Calculated results with some random noise added

formula & case & theory & remark & result \\
\hline
wurtzite GaN & missing N atom beside Ca substituting for Ga & approximate HSE06 & - & energy of the +2/+1 transition above the valence band top 0.92 eV \\
α-Al2O3 & Hf_Al substitution next to substitutional Y on the Al sublattice & approximate HSE06 & some electrons of Hf_Al–Y_Al(-2) may be the host's own; some electrons of Hf_Al–Y_Al(-3) may be the host's own & -2/-3 level, VBM-referenced 8.27 eV \\